Crystal, Space group, System, Method, Remark, Transition level above valence band (+1/0) [eV]
Al1 Ca1 Ga1 Te4, "P4/nbm, No. 125", missing Te atom, ML-HSE06, further charges may be stable, 0.87
Cu1 Dy2 Ge2 O8, "Cm, No. 8", missing O atom, ML-DD-RSH-CAM, further charges may be stable; 4f levels left out, 3.48
MgSO4·H2O, C2/c, F on O's site, ML-HSE06, further charges may be stable, 4.00
LaTa3O9, C2/m, interstitial H, ML-HSE06, further charges may be stable, 3.78
Ag6 Al3 Bi3 C4 O21, "P-1, No. 2", Bi-on-Al antisite defect, ML-HSE06, further charges may be stable, 0.88
Ag1 Cu1 Ga2 O4, "P-6m2, No. 187", Sr incorporated on the Ag sublattice, ML-HSE06, further charges may be stable, 1.55
P2 Rh1, "P2_1/c, No. 14", missing P atom, ML-r²SCAN with HSE06 band edges, further charges may be stable, 0.42
Ga4 O8 Si1, "C2/m, No. 12", Ge incorporated on the Ga sublattice, ML-r²SCAN with HSE06 band edges, further charges may be stable, 4.38
Al2 C1 N2 Se1, "Pccn, No. 56", Ti incorporated on the Al sublattice, ML-HSE06, further charges may be stable, 1.61
ordered MoSe1.5S0.5, "P3m1, No. 156", F incorporated on the S sublattice, ML-HSE06, further charges may be stable, 0.51
BeMgSi2P4, I-4, Si on Be's site, ML-HSE06, further charges may be stable, 1.78
Ga2 Se4 Sn1, "Cccm, No. 66", Sn interstitial, ML-r²SCAN+rVV10 with HSE06 band edges, further charges may be stable, 1.43
αII-VO(PO4), -, H at an interstitial site, ML-HSE06, further charges may be stable, 1.83
Cu2HgSiTe3Se, Cm, Tb on Hg's site, ML-DD-RSH-CAM, further charges may be stable; 4f levels left out, 0.82
Al3 Ge3 H1 Na4 O12, "P-43n, No. 218", Al-on-Na antisite defect, ML-HSE06, further charges may be stable, 4.19
Ge1 Se2, "P2_1/c, No. 14", I incorporated on the Se sublattice, ML-r²SCAN+rVV10 with HSE06 band edges, further charges may be stable, 1.41
Al1 Ca3 N3, "P2_1/c, No. 14", C incorporated on the N sublattice, ML-r²SCAN with HSE06 band edges, further charges may be stable, 0.82
Se2 Te1 Y2, "R-3m, No. 166", Se-on-Y antisite defect, ML-HSE06, further charges may be stable, 0.60
Bi2Ni2S5, C2/m, S vacancy, ML-r²SCAN with HSE06 band edges, further charges may be stable, 0.84
Be7 O8 Zn1, "C2, No. 5", K incorporated on the Zn sublattice, ML-DD-RSH-CAM, further charges may be stable, 2.38
Ra2ErO3Cl, P-1, O vacancy, ML-DD-RSH-CAM, further charges may be stable; 4f levels left out, 4.72
Cd3 Cs2 Te4, "P2/c, No. 13", Te interstitial, ML-r²SCAN+rVV10 with HSE06 band edges, further charges may be stable, 0.32
K2 O4 U1, "I4/mmm, No. 139", Ba incorporated on the K sublattice, ML-r²SCAN with HSE06 band edges, further charges may be stable, 2.93
ordered Sn0.875Ge0.125O2, "Immm, No. 71", F incorporated on the O sublattice, ML-HSE06, further charges may be stable, 2.85